| Crystal | Symmetry | Method | Remark | Estimated onset energy in excess of the band gap Eg [eV] |
|---|---|---|---|---|
| RaSi2P2 | P3121 | ML-r²SCAN shifted to the HSE06 gap | - | 0.51 |
| Pd4SeSF4 | I41/amd | ML-r²SCAN+rVV10 shifted to the HSE06 gap | - | 0.26 |
| C15H11ClLiN3O4 | P-1 | ML-r²SCAN+rVV10 shifted to the HSE06 gap | - | 0.05 |
| LiMnGaS4 | P4122 | ML-r²SCAN shifted to the HSE06 gap | - | 0.23 |
| Ca2MgBi2 | Cmc21 | ML-r²SCAN+rVV10 shifted to the HSE06 gap | - | 0.57 |
| Rb3MgScHfO6 | P-6c2 | ML-r²SCAN+rVV10 shifted to the HSE06 gap | - | 0.28 |
| BaLaYPtO5 | I41/amd | ML-r²SCAN shifted to the HSE06 gap | - | 0.29 |
| LiZnInF6 | P42nm | ML-r²SCAN shifted to the HSE06 gap | - | 0.68 |
| La9Gd2BO18 | P-1 | ML-r²SCAN shifted to the HSE06 gap | - | 0.25 |
| SrSe2B28 | P1 | ML-r²SCAN shifted to the HSE06 gap | - | 0.70 |
| K18Po6Se7S2 | Pccn | ML-r²SCAN shifted to the HSE06 gap + SOC | - | 0.19 |
| Nb6Pd3F23 | Cmmm | ML-r²SCAN+rVV10 shifted to the HSE06 gap | - | 0.09 |
| Cs2BaAs4O12 | I-4 | ML-r²SCAN shifted to the HSE06 gap | - | 0.34 |
| Ti2CN4 | Pnma | ML-r²SCAN+rVV10 shifted to the HSE06 gap | - | 0.24 |
| RaBe2H6 | C2/c | ML-r²SCAN shifted to the HSE06 gap | - | 0.48 |
| DyMoO4Cl | C2/m | ML-r²SCAN shifted to the HSE06 gap | 4f levels left out | 0.78 |